Surrogate-model predictions

ML-predicted HSE06 predicts that N on C's site next to S on Si's site in 4H-SiC in P63mc (remark: shallow levels aren't counted) has a (-1/0) CTL above the VBM of 3 eV.

ML-predicted HSE06 gives the tin-nitrogen pair (Sn_Al–N_O) in alpha-aluminum oxide in No. 167 an E_bind (positive means attraction) for (N_O–Sn_Al) (q = +4) formed from N_O (q = +3) + Sn_Al (q = +1) of -1.12 eV.

surrogate HSE06 predicts that the strontium-rhenium pair (Sr_Hf–Re_Hf) in orthorhombic hafnia in No. 29 has an E_bind (positive means attraction) for (Re_Hf–Sr_Hf) (q = -7) formed from Re_Hf (q = -5) + Sr_Hf (q = -2) of -1.13 eV.